Estimated by a model fitted to DFT

surrogate HSE06 run on BN (F-43m), nearest-neighbor pair of a Re atom occupying a B site and F replacing a N atom (remark: shallow levels aren't counted) finished: transition level above valence band (+4/+3) = 1.12 eV
ML-predicted HSE06 run on theta-Al2O3 (C2/m), nearest-neighbor pair of interstitial N and a Mn atom at an interstitial site (remark: shallow levels aren't counted) finished: +4/+3 level, VBM-referenced = 0.17 eV
surrogate HSE06 run on w-AlN, complex of a Sc_Al substitution and Se in place of one N atom (remark: shallow levels aren't counted) finished: thermodynamic charge transition level (+1/0) from the valence band = 4.93 eV